platinum(110)/scandium oxysulfide (0001) was studied in ML-r2SCAN+rVV10 with HSE06 band edges (remark: this method failed a lab check), where its n-type Schottky barrier height equals 1.8 eV.